## monoclinic SrCaCuAu (C2/c)
ML-r2SCAN results
plasma frequency: 3.74 eV

## La7P3N2 (I4/mmm)
ML-r2SCAN+rVV10 results
plasma frequency: 3.37 eV

## triclinic PdIr2Te2 (P-1)
ML-r2SCAN results
plasma frequency: 2.53 eV

## orthorhombic YZnGa6 (Cmmm)
ML-r2SCAN results
plasma frequency: 6.39 eV

## tetragonal Y5Mg2BiSbAu6 (P4/mmm)
ML-r2SCAN results
plasma frequency: 3.89 eV

## cubic Hf2CoIr (Fm-3m)
ML-r2SCAN results
plasma frequency: 3.97 eV

## monoclinic Ag2InSbTe4 (P2/m)
ML-r2SCAN+rVV10 results
plasma frequency: 2.85 eV

## Li2Al2Si4Ni3Pt5 (Pbam)
ML-r2SCAN results
plasma frequency: 3.39 eV

## LaAlSn2 (Cmcm)
ML-r2SCAN results
plasma frequency: 3.88 eV

## orthorhombic Y3CrCoBP3 (Cmcm)
ML-r2SCAN results
plasma frequency: 1.88 eV

## tetragonal Y3MgAg2 (P4/mmm)
ML-r2SCAN results
plasma frequency: 3.85 eV

## trigonal Ti2TaSe6 (P-31m)
ML-r2SCAN+rVV10 results
plasma frequency: 2.76 eV

## monoclinic ZrV2Te6 (C2/m)
ML-r2SCAN+rVV10 results
plasma frequency: 1.96 eV

## hexagonal HfZr28ScNb2 (P-6)
ML-r2SCAN results
plasma frequency: 2.59 eV

## triclinic Ir4Cu5Al (P-1)
ML-r2SCAN results
plasma frequency: 3.48 eV

## tetragonal Ba3Li9Ga4Sn6Au11 (I4/mmm)
ML-r2SCAN results
plasma frequency: 3.93 eV

## tetragonal MnAl8 (I4/mmm)
ML-r2SCAN results
plasma frequency: 5.99 eV

## tetragonal CaMnC (P4/nmm)
ML-r2SCAN results
plasma frequency: 2.44 eV

## orthorhombic CuSn5Ge5Pd (Cmmm)
ML-r2SCAN results
plasma frequency: 4.64 eV

## tetragonal La2Pd9Ag (P4/mmm)
ML-r2SCAN results
plasma frequency: 3.36 eV

## NbRh2Sb (Cmcm)
ML-r2SCAN results
plasma frequency: 3.02 eV

## tetragonal LaTiPd6 (P4/mmm)
ML-r2SCAN results
plasma frequency: 3.35 eV

## monoclinic Ir4Al13 (C2/m)
ML-r2SCAN results
plasma frequency: 3.03 eV

## tetragonal Y2ZrIrC (P4/mmm)
ML-r2SCAN results
plasma frequency: 4.01 eV

## orthorhombic MgIn5Ni12Sn5Au3 (Pmn21)
ML-r2SCAN results
plasma frequency: 4.38 eV

## tetragonal Zr3Cd3Fe2Ge2Pd6Rh (P4mm)
ML-r2SCAN results
plasma frequency: 2.98 eV

## monoclinic Hf10Ga3C6 (Pm)
ML-r2SCAN results
plasma frequency: 3.12 eV

## orthorhombic Ca4V9Cu2 (Pmc21)
ML-r2SCAN+rVV10, from the Fermi surface results
mean plasma frequency: 1.57 eV

## tetragonal SrRhTcP2 (I-4m2)
ML-r2SCAN results
plasma frequency: 3.41 eV

## K2Pt4GaAl (I-4)
ML-r2SCAN results
plasma frequency: 3.05 eV

## orthorhombic SrPd5Si3 (Cmcm)
ML-r2SCAN results
plasma frequency: 3.27 eV

## monoclinic MgNiTe2 (C2/m)
ML-r2SCAN results
plasma frequency: 2.16 eV